## Ba2ScIr2O2 (I4/mmm)
ML-HSE06 results
predicted Eg: 0.00 eV

## Ga0.6875In0.3125P/Ga0.25Al0.75As heterostructure (substrate: InP(001))
ML-HSE06 + SOC results
remark: this method failed a lab check
valence-band offset (first layer minus the second layer): 0.09 eV

## Ru2Ti3GeO11 (P-1)
ML-r²SCAN+U results
predicted Eg: 0.41 eV

## orthorhombic Zn2HfGeO6 (Pbca)
ML-r2SCAN results
me*: 0.35 m_e

## IrO2 on InAs(001)
ML-r2SCAN results
interface energy: -1.09 J/m2

## ScHf6N4 (P1), (100) surface
an ML model of the study of adsorption in HSE06 (starting from r²SCAN's structures) results
HSE06 ΔE_ads(O): -3.52 eV

## triclinic C15H26O3S (P1)
ML-r2SCAN results
αV/3 at 300 K: 26.0 ppm/K

## W(Bi) alloy at 500 K
ML-r2SCAN results
free energy of solute segregation to grain boundaries: -2.33 eV

## amorphous Ge–Te–Se (5 at.% Ge, 3 at.% Te and 92 at.% Se)
ML-r²SCAN with HSE06's shift results
remark: a learned potential made the glass; this method failed a lab check
predicted optical gap E_opt from Tauc extrapolation: 1.43 eV

## Ta(Be) alloy at 850 K
ML-r2SCAN results
free energy of solute segregation to grain boundaries: -1.79 eV

## orthorhombic RbMnP3O9 (Pnma)
ML-r2SCAN results
electronic contribution to the dielectric constant from r2SCAN: 2.45

## elemental rhodium, dilute limit of Ag doping
ML-r2SCAN results
enthalpy of dissolution of the solute from its elemental form: 1.13 eV

## amorphous SiTaOx (Si:Ta = 69:31)
ML-r²SCAN+rVV10 results
remark: a learned potential made the glass
ρ: 3.91 g/cm³

## amorphous Zr44Al34Ge8W14
ML-r2SCAN results
remark: a learned potential made the glass
energy of formation from the elements: -0.23 eV atom⁻¹

## monoclinic Ho2Co3Ge5 (C2/c)
ML-r2SCAN results
intraband plasma frequency: 2.38 eV

## monoclinic La2ScGaO6 (P21/c)
ML-r2SCAN results
remark: without LO-TO splitting
highest phonon wavenumber at q = 0 (without LO–TO splitting): 677 cm^-1

## GaP/Al0.1875Ga0.8125As on GaAs(001)
ML-HSE06 + SOC results
remark: this method failed a lab check
valence-band offset (first layer minus the second layer): -0.17 eV

## amorphous silicon strontium oxide (Sr/(Si+Sr) = 0.16)
ML-HSE06 results
remark: a learned potential made the glass
predicted Eg including tail states: 5.47 eV

## V3Sn/CdTe(110) Schottky contact
ML-r2SCAN results
interface energy: 1.05 J/m2

## rhombohedral LiBaLaTeO6 (01-12) (R3)
ML-r²SCAN+rVV10 results
IP: 5.06 eV

## YSbO4 (I41/a), interstitial Y
ML-HSE06 results
remark: further charges may be stable
acceptor level (−1/0) above Ev: 4.06 eV

## amorphous HfLaSrBaOx (Hf:La:Sr:Ba = 58:19:13:10)
ML-r²SCAN+rVV10 results
remark: a learned potential made the glass
energy of formation from the elements: -3.65 eV atom⁻¹

## P63/mmc NbSe2(0001) on Pmn21 Cu2CdSiS4(010)
ML-r²SCAN+rVV10 with HSE06 band edges results
remark: this method failed a lab check
barrier height ΦBn: 1.73 eV

## amorphous Mg-Al-O-N (cation ratio Mg:Al = 69:31, N/(N+O) = 0.37)
ML-r2SCAN results
remark: a learned potential made the glass
form. energy: -2.10 eV atom⁻¹

## triclinic In2CrSe6 (P-1)
ML-HSE06 results
ε∞: 9.4

## SrZrO3/LaInO3 heterostructure (substrate: SrHfO3(001))
an ML model of a dielectric-dependent hybrid + SOC results
remark: this method failed a lab check
valence-band offset (first layer minus the second layer): -0.69 eV

## monoclinic Ca3CePt4 (Pm)
ML-r²SCAN, quasi-harmonic to first order results
average linear CTE at 300 K (r2SCAN): 12.7 ppm/K

## orthorhombic YF3(010) deposited on tetragonal BaO2(110), lattice match 2
ML-r²SCAN+rVV10 with HSE06 band edges results
valence-band offset (film minus the substrate): -5.12 eV

## triclinic YGe3N3 (P1), yttrium–germanium anti-site defect pair, charge: 0
ML-r2SCAN results
antisite pair formation energy (nearby sites): 2.59 eV

## amorphous Ge–As–Te (17 at.% Ge, 40 at.% As and 43 at.% Te)
ML-r²SCAN+D3 results
remark: a learned potential made the glass
predicted band gap excluding tail states: 1.07 eV

## orthorhombic Ta3V5Cu4B12Mo6 (Amm2)
ML-r2SCAN results
G-modulus: 182 GPa

## monoclinic Mg10Mn2V3O15 (11-1) (Cm)
ML-r²SCAN+U results
IP: 2.73 eV